germanium(100) covered by tantalum carbide (100) was studied in ML-r2SCAN+rVV10 with HSE06 band edges (remark: this method failed a lab check), where its Ec − EF at the interface equals 0.84 eV. Pm-3m YB6(110) on R-3c GaBO3(10-14) was studied in ML-r2SCAN+rVV10 with HSE06 band edges (remark: this method failed a lab check), where its Ec − EF at the interface equals 1.56 eV.